CdSe₀.₁₈₇₅Te₀.₈₁₂₅–In₀.₂₅Al₀.₇₅Sb heterointerface, (110) orientation, at the in-plane lattice constant of CdTe by ML-HSE06 + SOC (remark: this method failed a lab check) => conduction band discontinuity ΔE_c (positive if higher in In₀.₂₅Al₀.₇₅Sb) 0.49 eV
In₀.₁₂₅Al₀.₃₇₅Ga₀.₅N–In₀.₁₈₇₅Al₀.₀₆₂₅Ga₀.₇₅N heterointerface, (0001) orientation, at the in-plane lattice constant of GaN by ML-HSE06 + SOC (remark: this method failed a lab check) => conduction band discontinuity ΔE_c (positive if higher in In₀.₁₈₇₅Al₀.₀₆₂₅Ga₀.₇₅N) -0.49 eV
Zn₀.₁₂₅Cd₀.₈₇₅Se₀.₈₇₅Te₀.₁₂₅–AlP heterointerface, (001) orientation, at the in-plane lattice constant of GaAs by ML-HSE06 + SOC (remark: this method failed a lab check) => conduction band discontinuity ΔE_c (positive if higher in AlP) 0.35 eV
GaAs₀.₀₆₂₅Sb₀.₉₃₇₅–AlAs₀.₁₂₅Sb₀.₈₇₅ heterointerface, (110) orientation, at the in-plane lattice constant of InAs by ML-HSE06 + SOC (remark: this method failed a lab check) => conduction band discontinuity ΔE_c (positive if higher in AlAs₀.₁₂₅Sb₀.₈₇₅) 0.45 eV
HgS–Hg₀.₂₅Zn₀.₇₅Te heterointerface, (001) orientation, at the in-plane lattice constant of InP by ML-HSE06 + SOC (remark: this method failed a lab check) => conduction band discontinuity ΔE_c (positive if higher in Hg₀.₂₅Zn₀.₇₅Te) 1.56 eV
In0.1875Al0.8125As/InAs on In0.25Al0.75Sb(001) by ML-HSE06 + SOC (remark: this method failed a lab check) => conduction band discontinuity ΔE_c (positive if higher in InAs) -0.84 eV
In₀.₅Al₀.₁₈₇₅Ga₀.₃₁₂₅As–In₀.₆₈₇₅Al₀.₃₁₂₅As₀.₁₂₅P₀.₈₇₅ heterointerface, (001) orientation, at the in-plane lattice constant of InAs by ML-HSE06 + SOC (remark: this method failed a lab check) => conduction band discontinuity ΔE_c (positive if higher in In₀.₆₈₇₅Al₀.₃₁₂₅As₀.₁₂₅P₀.₈₇₅) 0.49 eV
In₀.₂₅Al₀.₆₈₇₅Ga₀.₀₆₂₅As₀.₄₃₇₅P₀.₅₆₂₅–In₀.₅Al₀.₅As heterointerface, (001) orientation, at the in-plane lattice constant of InP by ML-HSE06 + SOC (remark: this method failed a lab check) => conduction band discontinuity ΔE_c (positive if higher in In₀.₅Al₀.₅As) -0.05 eV
In₀.₁₈₇₅Al₀.₀₆₂₅Ga₀.₇₅Sb–In₀.₁₈₇₅Al₀.₆₂₅Ga₀.₁₈₇₅As₀.₂₅Sb₀.₇₅ heterointerface, (001) orientation, at the in-plane lattice constant of GaSb by ML-HSE06 + SOC (remark: this method failed a lab check) => conduction band discontinuity ΔE_c (positive if higher in In₀.₁₈₇₅Al₀.₆₂₅Ga₀.₁₈₇₅As₀.₂₅Sb₀.₇₅) 0.33 eV
InAs₀.₁₈₇₅P₀.₈₁₂₅–In₀.₃₁₂₅Al₀.₆₈₇₅As heterointerface, (001) orientation, at the in-plane lattice constant of GaAs by ML-HSE06 + SOC (remark: this method failed a lab check) => conduction band discontinuity ΔE_c (positive if higher in In₀.₃₁₂₅Al₀.₆₈₇₅As) 0.51 eV
MgS₀.₃₁₂₅Te₀.₆₈₇₅–Zn₀.₃₁₂₅Mg₀.₆₈₇₅Te heterointerface, (110) orientation, at the in-plane lattice constant of CdSe₀.₆₈₇₅Te₀.₃₁₂₅ by ML-HSE06 + SOC (remark: this method failed a lab check) => conduction band discontinuity ΔE_c (positive if higher in Zn₀.₃₁₂₅Mg₀.₆₈₇₅Te) 0.29 eV
InAs₀.₈₇₅P₀.₁₂₅–Ge heterointerface, (001) orientation, at the in-plane lattice constant of GaSb by ML-HSE06 + SOC (remark: this method failed a lab check) => conduction band discontinuity ΔE_c (positive if higher in Ge) 0.01 eV
In0.125Ga0.875As0.6875P0.3125/Al0.9375Ga0.0625As0.875P0.125 on GaAs(001) by ML-HSE06 + SOC (remark: this method failed a lab check) => conduction band discontinuity ΔE_c (positive if higher in Al₀.₉₃₇₅Ga₀.₀₆₂₅As₀.₈₇₅P₀.₁₂₅) 0.05 eV
InAs₀.₆₈₇₅P₀.₃₁₂₅–In₀.₈₇₅Al₀.₁₂₅As heterointerface, (001) orientation, at the in-plane lattice constant of GaP₀.₈₁₂₅Sb₀.₁₈₇₅ by ML-HSE06 + SOC (remark: this method failed a lab check) => conduction band discontinuity ΔE_c (positive if higher in In₀.₈₇₅Al₀.₁₂₅As) 0.04 eV
Al₀.₅Ga₀.₅As₀.₀₆₂₅Sb₀.₉₃₇₅–AlAs₀.₃₁₂₅Sb₀.₆₈₇₅ heterointerface, (001) orientation, at the in-plane lattice constant of Al₀.₈₁₂₅Ga₀.₁₈₇₅Sb by ML-HSE06 + SOC (remark: this method failed a lab check) => conduction band discontinuity ΔE_c (positive if higher in AlAs₀.₃₁₂₅Sb₀.₆₈₇₅) -0.12 eV
InAs–In₀.₄₃₇₅Al₀.₃₇₅Ga₀.₁₈₇₅As₀.₇₅Sb₀.₂₅ heterointerface, (001) orientation, at the in-plane lattice constant of GaAs by ML-HSE06 + SOC (remark: this method failed a lab check) => conduction band discontinuity ΔE_c (positive if higher in In₀.₄₃₇₅Al₀.₃₇₅Ga₀.₁₈₇₅As₀.₇₅Sb₀.₂₅) 0.68 eV
Cd₀.₁₂₅Zn₀.₈₇₅O–AlN heterointerface, (0001) orientation, at the in-plane lattice constant of GaN by ML-HSE06 + SOC (remark: this method failed a lab check) => conduction band discontinuity ΔE_c (positive if higher in AlN) 1.72 eV
In₀.₃₁₂₅Ga₀.₆₈₇₅As₀.₇₅Sb₀.₂₅–In₀.₇₅Ga₀.₂₅As heterointerface, (001) orientation, at the in-plane lattice constant of GaSb by ML-HSE06 + SOC (remark: this method failed a lab check) => conduction band discontinuity ΔE_c (positive if higher in In₀.₇₅Ga₀.₂₅As) -0.16 eV
In0.4375Al0.5Ga0.0625As/AlAs0.375P0.625 on Al0.5Ga0.5P(001) by ML-HSE06 + SOC (remark: this method failed a lab check) => conduction band discontinuity ΔE_c (positive if higher in AlAs₀.₃₇₅P₀.₆₂₅) -0.16 eV
In₀.₃₇₅Al₀.₆₂₅P–In₀.₈₇₅Ga₀.₁₂₅As₀.₈₇₅Sb₀.₁₂₅ heterointerface, (110) orientation, at the in-plane lattice constant of GaAs₀.₃₁₂₅P₀.₆₈₇₅ by ML-HSE06 + SOC (remark: this method failed a lab check) => conduction band discontinuity ΔE_c (positive if higher in In₀.₈₇₅Ga₀.₁₂₅As₀.₈₇₅Sb₀.₁₂₅) -0.59 eV
Al₀.₃₇₅Ga₀.₆₂₅As–GaAs heterointerface, (001) orientation, at the in-plane lattice constant of In₀.₂₅Al₀.₇₅As by ML-HSE06 + SOC (remark: this method failed a lab check) => conduction band discontinuity ΔE_c (positive if higher in GaAs) -0.32 eV
In0.5625Ga0.4375As0.9375P0.0625/GaAs0.375Sb0.625 on InP(001) by ML-HSE06 + SOC (remark: this method failed a lab check) => conduction band discontinuity ΔE_c (positive if higher in GaAs₀.₃₇₅Sb₀.₆₂₅) 0.52 eV
GaN–In₀.₃₇₅Ga₀.₆₂₅N heterointerface, (0001) orientation, at the in-plane lattice constant of AlN by ML-HSE06 + SOC (remark: this method failed a lab check) => conduction band discontinuity ΔE_c (positive if higher in In₀.₃₇₅Ga₀.₆₂₅N) -1.01 eV
In0.75Ga0.25As/In0.25Ga0.75As0.5Sb0.5 on InP(001) by ML-HSE06 + SOC (remark: this method failed a lab check) => conduction band discontinuity ΔE_c (positive if higher in In₀.₂₅Ga₀.₇₅As₀.₅Sb₀.₅) 0.48 eV